Surrogate-model predictions

Within ML-estimated HSE06, a pair made of a substitutional zinc atom and a substitutional sulfur atom (Zn$_\text{Ge}$–S$_\text{Ge}$) in Ge is found to have a binding energy (positive if they attract) (Fermi level at the conduction band's bottom) of 0.97 eV.
Within ML-estimated HSE06, a pair made of a chromium interstitial defect and a strontium substitutional on hafnium (Cr$_\text{i}$–Sr$_\text{Hf}$) in monoclinic HfO$_{2}$ is found to have a binding energy (positive if they attract) (Sr_Hf(0) + Cr_i(+3) → Sr_Hf–Cr_i(+3)) of 1.17 eV.